Rough figures, taken from calculations and perturbed at random

| Formula | Space group | Case | Theory | Remark | Result |
|---|---|---|---|---|---|
| monoclinic HfO₂ | - | sulfur–sulfur complex (S_{O}–S_{O}) | approximate DFT-HSE06 | the host may rearrange around S_O–S_O(+8); S_O–S_O(+8) may not be converged; S_O(+8) may not be converged; a level of S_O–S_O may be missing | binding energy (Fermi level at the host's own trapped hole's level, positive means attraction) -6.35 eV |
| Si | - | sulfur–platinum complex (S_{Si}–Pt_{Si}) | approximate DFT-HSE06 | - | binding energy (Pt_{Si} (q = 0) + S_{Si} (q = +2) ⇌ (Pt_{Si}–S_{Si}) (q = +2), positive means attraction) 1.43 eV |
| quartz (SiO₂) | P3₂21, no. 154 | copper–aluminum complex (Cuᵢ–Al_{Si}) | approximate DFT-HSE06 | the host may rearrange around Al_Si–Cu_i(-2); the host may rearrange around Cu_i(-1) | binding energy (Al_{Si} (q = -1) + Cuᵢ (q = -1) ⇌ (Al_{Si}–Cuᵢ) (q = -2), positive means attraction) -0.58 eV |